Surrogate-model predictions

surrogate r2SCAN+rVV10 predicts that a Fm$\bar{3}$m Al(111)/Pmc2$_{1}$ AlInN$_{2}$(010) [wurtzite (10-10)] stack (remark: this method failed a lab check: work of separation) has a work of separation of 2.34 J/m².
surrogate r2SCAN+rVV10 gives P6/mmm LaCu2(0001) on P63/mmc Os(0001) a work of separation of 3.86 J/m².
surrogate r2SCAN+rVV10 gives a Fm$\bar{3}$m LuS(100)/P$\bar{3}$m1 Co$_{2}$AlSi$_{2}$(01$\bar{1}$1) stack a work of separation of 1.95 J/m².
surrogate r2SCAN+rVV10 gives Pm-3m TiRe(100) on Pm-3m YbHg(110) a work of separation of 3.04 J/m².